amorphous W22Ni49P21Hf8 | ML-r2SCAN meta-GGA (remark: a learned potential made the glass; the modulus is about 15% above a fully relaxed glass's) | Young's modulus (Y) 162 GPa